Predictions of a model fitted to DFT.

ML-r2SCAN and r2SCAN+rVV10 predicts that Ca2Zn2P3 [C2/m] has an ε_ion of 8.0.

ML-r2SCAN meta-GGA predicts that BaBi2O4 [Fd-3m] has an ε_ion of 24.9.

ML-r2SCAN+U and HSE06 predicts that SrCoHfO4 [Imma] has an ε_ion of 12.9.

ML-r2SCAN meta-GGA gives Y2Al2SbAs [F-43m] an ε_ion of 7.1.

ML-r2SCAN and r2SCAN+rVV10 predicts that C2F2O4Pb [P212121] has an ε_ion of 11.2.

ML-r2SCAN meta-GGA gives BiTaO4 [Cc] an ε_ion of 52.

ML-r2SCAN and r2SCAN+rVV10 gives Mg3HgS4 [P-43m] an ε_ion of 3.76.

ML-r2SCAN meta-GGA predicts that CoClF [P4/nmm] has an ε_ion of 3.88.

ML-r2SCAN and r2SCAN+rVV10 predicts that Ba4HfSe6 [R-3c] has an ε_ion of 9.7.

ML-r2SCAN meta-GGA gives KNaZn2O3 [C2] an ε_ion of 6.8.

ML-r2SCAN and r2SCAN+rVV10 predicts that Sr2BiInS5 [Cmc21] has an ε_ion of 16.1.

ML-r2SCAN meta-GGA predicts that Ca2ErO2(AsO4) [Cmc21] has an ε_ion of 6.8.